| crystal | space group | theory | result |
|---|---|---|---|
| SrClF | P4/nmm | ML-r2SCAN | clamped-ion dielectric permittivity ε(∞) 2.7 |
| Ba3SrAg8Ge4S16 | F222 | ML-r2SCAN | high-frequency dielectric constant ε∞ (r2SCAN) 6.1 |
| RbTl₂Ge₃Ir₃S₁₂ | Cmm2 | ML-r2SCAN | clamped-ion dielectric permittivity ε(∞) 6.9 |
| Fe₂UH₂SO₁₀ | I4̄2d | ML-HSE06 | clamped-ion dielectric permittivity ε(∞) 3.9 |
| Al₃YN₄ | Cm | ML-HSE06 | clamped-ion dielectric permittivity ε(∞) 4.8 |
| Gd₂Te₂O₇ | Cm | ML-r2SCAN | clamped-ion dielectric permittivity ε(∞) 4.2 |
| MnZnCl₆ | P3̄1m | ML-r²SCAN+U+rVV10 and HSE06 | clamped-ion dielectric permittivity ε(∞) 4.3 |
| CaSbNbO6 | P2/m | ML-r²SCANh | clamped-ion dielectric permittivity ε(∞) 3.8 |